Neural-network predictions for known or invented materials.

tetragonal AlBr4Fr5I5Li (211) (I4/mcm), from the bulk band edges by ML-HSE06 => ionization potential 6.03 eV
monolayer ZrSe2 supported on 1T-TaSe2 by ML-r²SCAN+rVV10 with HSE06 band edges (remark: this method failed a lab check) => electron injection barrier 0.26 eV
TaSi2(10-10)/BaF2(110) interface by ML-r²SCAN+rVV10 with HSE06 band edges (remark: this method failed a lab check) => electron injection barrier 2.05 eV
tetragonal NiPt3S4 (P42/m) by ML-HSE06 => formation energy from the elements -0.59 eV/atom
VRh3(110)/BaMg2Bi2(0001) interface by ML-r²SCAN+rVV10 with HSE06 band edges (remark: this method failed a lab check) => electron injection barrier 0.42 eV
AlAs1−xSbx (x = 0.375)/In0.6875Al0.3125As0.1875P0.8125 heterostructure, coherently strained to (001)-oriented InP by ML-HSE06 with spin–orbit coupling (remark: this method failed a lab check) => valence-band offset (AlAs0.625Sb0.375 minus In0.6875Al0.3125As0.1875P0.8125) 0.38 eV
GaF3(01-12)/CdTe(100) heterojunction, lattice match 2 by ML-r²SCAN+rVV10 with HSE06 band edges => valence-band offset (GaF3 minus CdTe) -6.12 eV
Fe3Pt on BeTe(001) by ML-r²SCAN => specific interface energy γi 1.98 J/m²